Machine-learning estimates, not calculations

{"formula": "cubic V₃Sn (100)/hexagonal Mg (101̄1)", "xc": "ML-r2SCAN+rVV10", "work of separation (WoS) [J/m²]": 2.06}
{"formula": "cubic Ba₂MgWO₆ (100)/orthorhombic Pb₂OClF (010)", "xc": "ML-r2SCAN+rVV10", "work of separation (WoS) [J/m²]": 0.53}
{"formula": "tetragonal Ni₂B (110)/orthorhombic MoO₃ (100)", "xc": "ML-r2SCAN+rVV10", "remark": "this method failed a lab check: work of separation", "work of separation (WoS) [J/m²]": 1.72}
{"formula": "cubic C (111)/rhombohedral MgTiO₃ (0001)", "xc": "ML-r2SCAN+rVV10", "work of separation (WoS) [J/m²]": 0.1}